Machine-learning estimates, not calculations

crystal	theory	remark	work per unit area to separate the interface into two free surfaces [J/m^2]
Im-3m W(110) on P-31m SrSb2O6(11-20)	ML-r²SCAN+rVV10	this method failed a lab check: work of separation	3.4
Pm-3m BaNbO3(100) on Pm-3m LuPd(110)	ML-r²SCAN+rVV10	-	1.8
holmium monotelluride (100) (Fm-3m)/titanium (10-11) (P6_3/mmc)	ML-r²SCAN+rVV10	-	2.1
P-62m Pd2Si(10-10) on Pnma BaCl2(100)	ML-r²SCAN+rVV10	this method failed a lab check: work of separation	0.6